Approximate values from a learned model for real and hypothetical materials:

MgGeN2 (space group Pna21) by ML-r2SCANh -> enthalpy of formation -0.74 eV/atom
RaSr2(O2)3 (space group P-1), at 300 K by ML-r2SCAN -> monoisotopic lattice thermal conductivity 2.42 W/(m K)